The following values are all machine-learning estimates of the named functional's results, rather than calculations or measurements. Some random noise has been added.

Q: What is the estimated HSE06 total complex binding energy (summed formation energies of the neutral constituents minus that of the neutral cluster) for the vacancy-dopant cluster NSi3V in Ge? A: 1.1 eV.
With exchange and correlation described by estimated r2SCAN, the work of adhesion (energy per area to part the interface into relaxed surfaces, leaving the impurity where the energy is lower) for the Pd(001)/ZrO2(110) (polar orthorhombic hafnia structure) junction incorporating 4.5 atoms of C per square nanometre (remark: not checked against measurements) is 1.3 J/m2.
The estimated r2SCAN+rVV10 number for the relaxed work of separation of Ir(111) in contact with Na2O(111) (antifluorite structure) across an interface containing S at 7.7 atoms per nm² (remark: this method failed a lab check: a work of adhesion's change between two substrates) is 0.8 J/m².
Estimated r2SCAN work of adhesion (energy per area to part the interface into relaxed surfaces, leaving the impurity where the energy is lower) for Cu(001) bonded to rock salt-type ZrC(110) with 7.0 atoms/nm² of O in between (remark: not checked against measurements): 1.7 J/m².
Within the estimated r2SCAN+rVV10 approximation, the relaxed work of separation (impurity left on the energetically preferred surface) for an overlayer of Ni(111) on AlN(10-10) (wurtzite structure) with N at a dose of 2.4e14 cm^-2 at the buried interface (remark: this method failed its lab check) takes the value 2.2 J/m2.
The work of separation (relaxed, with the impurity staying on whichever surface gives the lower energy) that estimated r2SCAN assigns to Zn(0001) in contact with rhombohedral trifluoride-type AlF3(01-12) across an interface containing a sheet density of 1.0e15 O atoms per cm² (remark: not checked against measurements) is 0.50 J/m².
For SiGe (F-43m) with Re occupying one Ge site sitting right next to substitutional In on the Si site, the estimated HSE06 pair binding strength (energy by which the neutral pair lies below its separate neutral constituents) is -0.06 eV.
The estimated r2SCAN functional places the relaxed separation work (lower of the values for leaving the impurity on the film or on the substrate) for the AgMg(110)/rhombohedral MoB2-type MoB2(10-14) stack with 10.7 atoms/nm² of O between the layers (remark: not checked against measurements) at 1.7 J/m2.
Checked the estimated r2SCAN+rVV10 relaxed work of separation (impurity left on the energetically preferred surface) for a film of CoAl(110) on ZrSi(111) (FeB structure) with 6.0 atoms/nm² of C at the interface (remark: this method has passed no lab check, and failed one on pairs that react) and got 3.47 J/m2.
The film-substrate work of separation (including relaxation, with the impurity remaining on the surface where it is more stable) that estimated r2SCAN assigns to the interface between CuAu(101) and Si-ended La2SiO5(010) (X1 oxyorthosilicate structure) containing O at a dose of 8.1e14 cm^-2 (remark: not checked against measurements) is about 0.7 J/m².
For rhombohedral oxyfluoride-type YOF(0001) coated with Co(0001), with 5.4e14 H atoms per square centimetre at the boundary (remark: this method failed a lab check: a work of adhesion's change between two substrates), the estimated r2SCAN+rVV10 work of separation is about 0.4 J/m2.
Note that the estimated r2SCAN dopant segregation energy (best interface site relative to the semiconductor interior, negative if the interface is preferred) for As substituting for Si at the Si(001) face beneath a layer of amorphous B0.9Hf0.1O1.55 (remark: an idealized interface; a learned potential made the glass) is -0.7 eV.
In estimated r2SCAN, the dopant segregation energy associated with the C_i defect at the interface that Si(110) forms with NiSi2 (remark: an idealized interface) is -2.1 eV.
Within the estimated r2SCAN approximation, the segregation energy per atom (most stable interface position minus a position inside the semiconductor) for the C_i defect at the HfGa3/Si(110) interface (remark: an idealized interface) takes the value -2.27 eV.
Estimated HSE06 puts the incremental binding energy (separate cluster and interstitial minus the combined complex, all neutral) for the vacancy-dopant cluster Si2V in germanium with a single Nb interstitial attached at 3.4 eV.
If you need the neutral binding energy (referenced to the two isolated neutral defects, positive if pairing is favoured) for the nearest-neighbour configuration of Bi occupying one Se site and a single S atom replacing Se in monolayer WSe2, estimated HSE06 gives about 0.1 eV.
